These calculated values have been blurred a little, so none is exact

monoclinic HfO2, Ca_Hf-N_O pair by approximate HSE06 (remark: the host may rearrange around N_O(+3)) => binding energy (positive if they attract) (Ca_Hf(-2) + N_O(+3) → Ca_Hf–N_O(+1)) 2.34 eV